Output of a DFT surrogate for materials that may not exist (not first-principles results).

MnCu4In5O15 [Cmcm] was studied in ML-r²SCAN+U+rVV10, where its E_form equals -1.4 eV per atom.

amorphous Si74Sr17Ge9 oxide was studied in ML-r²SCAN (remark: a learned potential made the glass), where its static dielectric constant equals 5.8.

Ca2Sm9In7GaRh3 [Pnma] was studied in ML-r²SCAN, where its ωp equals 1.6 eV.

Within ML-r²SCAN, the Vac_S⁰ defect in TlLa5S8 [I-4] (S-rich) is found to have an E_f of 3.9 eV.

Within ML-r²SCAN+rVV10, Ni(111) on B-ended TiB2(0001) (aluminium diboride structure) (remark: this method failed a lab check) is found to have an interface separation energy of 5.1 J m⁻².

Within ML-HSE, La4FeAs2S10 [Pbcm] is found to have a predicted Eg of 2.0 eV.

Within ML-r²SCAN with HSE06's shift, non-crystalline (ZrO2)0.638(SiO2)0.298(La2O3)0.064 (remark: a learned potential made the glass; this method failed a lab check) is found to have a predicted optical band gap Eg from the Tauc plot of 5.4 eV.

Within an ML model of a dielectric-dependent hybrid+SOC, β-AlInxGa1−xO3 (x = 0.5)/β-AlGaO3, pseudomorphic on β-Al0.25In0.25Ga1.5O3(010) (remark: this method failed a lab check) is found to have a barrier height for holes going from the first layer to the second layer of -0.1 eV.

CsCa(NH)(NH2) [Pnma] was studied in ML-r²SCAN, where its effective mass of electrons equals 0.4 m0.

Within ML-r²SCAN+rVV10, In(101) on GeO2(100) (rutile structure) (remark: this method failed a lab check) is found to have an interface separation energy of 0.5 J m⁻².

Within ML-r²SCAN, AgMg2AlSe4 [I-4] is found to have a directionally averaged lattice thermal conductivity κl at 300 K for a monoisotopic composition (Peierls–Boltzmann equation, r2SCAN) of 2.5 W/m-K.

the Mg2Cd3SeS4(100) surface [I-4m2] was studied in ML-r²SCAN, where its surface formation energy equals 0.5 J m⁻².

The Dy_Mg defect in MgGa2Se2S2 [R-3m] was studied in ML-r²SCAN+rVV10 with HSE06 band edges (remark: further charges may be stable; 4f levels left out), where its trap level Et − Ev (1+/0) equals 2.4 eV.

ScAl3 on InAs(110) was studied in ML-r²SCAN, where its energy per unit interface area equals 0.5 J m⁻².

Within ML-r²SCAN+rVV10, SnV2S6 [C2/m] is found to have a modulus of elasticity in shear of 23 GPa.

Within ML-r²SCAN, Sr10Fe2Cu10Ir3 [Immm] is found to have an ωp of 2.0 eV.

Within ML-r²SCAN, Sr2Ag3Ge [Pmm2] is found to have a B0 of 46 GPa.

Ba2PdGe [R3m] was studied in ML-r²SCAN+rVV10, where its modulus of elasticity in shear equals 6 GPa.

Si1−xSnx (x = 0.125)/Si1−xGex (x = 0.65625), pseudomorphic on Si0.78125Ge0.21875(001) was studied in ML-HSE06+SOC (remark: this method failed a lab check), where its barrier height for electrons going from the first layer to the second layer equals 0.3 eV.

Within ML-r²SCAN, MoTa on top of amorphous Al2O3, with 4.5 O/nm² at the interface (remark: a learned potential made the glass) is found to have an unrelaxed interfacial separation energy per unit area of 2.3 J m⁻².

Within ML-r²SCAN, a BaSi/SiGe(110) Schottky junction is found to have an energy per unit interface area of 0.4 J m⁻².

Within ML-r²SCAN, TmTi2TlZn6Rh8 [P3] (remark: 4f levels left out) is found to have a predicted Eg of 0.0 eV.

NaMg6GaS8 [Fm-3m] was studied in ML-r²SCAN, where its E_form equals -1.5 eV per atom.

Be(0001) bonded to ZnO(11−20) was studied in ML-r²SCAN+rVV10 (remark: this method failed a lab check), where its interface separation energy equals 1.6 J m⁻².